Rough figures, taken from calculations and perturbed at random

Q: What does approximate HSE06 give for a nearest-neighbor pair of interstitial F and a C_O substitution in monoclinic HfO2 [P21/c] (remark: C_O–F_i(+4) can rearrange into a lower defect; C_O–F_i(+3) can rearrange into a lower defect; C_O–F_i can rearrange into a lower defect)?
A: The transition level above valence band (+4/+3) is 1.58 eV.

Task: estimate the approximate HSE06 result for a nearest-neighbor pair of W on the Hf site and Mg replacing a Hf atom in Hf0.5Zr0.5O2 in hafnia's polar orthorhombic form, with Hf and Zr in alternate (001) planes (remark: the host may rearrange around Mg_Hf–W_Hf(+3); the host may rearrange around Mg_Hf–W_Hf(+2)).
Answer: transition level above valence band (+3/+2) 0.19 eV

Task: estimate the approximate HSE06 result for substitutional Nb on the Zr site and the O_i defect on neighbouring sites in monoclinic ZrO2 (remark: Nb_Zr–O_i(+1) is lower with its parts further apart).
Answer: +1/-1 charge-state transition energy above the VBM 2.15 eV

Q: What does approximate HSE06 give for a complex of Ca in place of one Ga atom and Mg on the Ga site in wurtzite GaN?
A: The transition level above valence band (-1/-2) is 1.3 eV.